Properties predicted by machine learning for possibly hypothetical materials.

| Formula | Symmetry | Case | Functional | Remark | Result |
|---|---|---|---|---|---|
| CsGd2Ag3Se5 | Cmcm | at 300 K | ML-r2SCAN+rVV10 | - | kL (no isotope scattering) 0.90 W/(m K) |
| ThZr2N4 | Fmmm | temperature: 300 | ML-r2SCAN | - | average lattice thermal conductivity κL at 300 K without isotope scattering (Boltzmann transport equation, r2SCAN) 5.8 W/(m K) |
| samarium bismuth sulfide (SmBi3S6) | P21/m | v_S center, at the defect's most favorable μ limit | ML-r2SCAN+rVV10 with HSE06 band edges | further charges may be stable | defect formation energy at mid-gap 0.58 eV |
| potassium gallium aluminum telluride (K2GaAlTe4) | P1 | - | ML-HSE06 | - | estimated Eg 2.32 eV |
| potassium holmium rhodium sulfide (K3Ho2RhS6) | C2/m | (10-1) facet | ML-r2SCAN | - | surface energy σ 0.44 J/m² |
| potassium oxide (K2O2) | P63/mmc | diffusion of interstitial K, ion charge: 1, path: the easiest | ML-r2SCAN on a learned potential's paths | - | Em 0.17 eV |
| CsIn5S8 | C2/m | - | ML-r2SCAN | - | average lattice thermal conductivity κL at 300 K without isotope scattering (Boltzmann transport equation, r2SCAN) 0.78 W/(m K) |
| Au3Zr gate electrode on HfO2, with 4.5 O/nm² at the interface | - | - | ML-r2SCAN | a learned potential made the glass | work per unit area to separate the interface without relaxation 3.99 J/m² |
| CoB(110) (Pnma)/HfZrO4(101) (P-1) [baddeleyite (-101)] interface | - | - | ML-r2SCAN+rVV10 with HSE06 band edges | this method failed a lab check | Schottky barrier Φn 1.84 eV |
| CaAl2Ge2O8 | P-1 | - | ML-r2SCAN | without LO-TO splitting | top zone-centre optical mode 965 1/cm |
| Ag host with K solute at T = 700 K | - | - | ML-r2SCAN | - | Gibbs energy of GB segregation -0.80 eV |
| SrSn0.5Hf0.5O3/SrSnO3 grown on PbZr0.75Ti0.25O3(001) | - | - | an ML model of a dielectric-dependent hybrid + spin-orbit coupling | this method failed a lab check | barrier height for holes going from the first layer to the second layer 0.02 eV |
| amorphous Ge47Co40Fe13 oxide | - | - | ML-r2SCAN | a learned potential made the glass | static k value 9.5 |
| CaY(BO3)2 | R-3 | (10-14) facet | ML-r2SCAN | - | surface energy σ 0.64 J/m² |
| Si4N2O7 | P-3m1 | (0001) facet | ML-r2SCAN | - | ionization energy 7.14 eV |
| Ir | Fm-3m | dilute Sn solute | ML-r2SCAN | - | E_sol relative to the pure solute element 0.57 eV |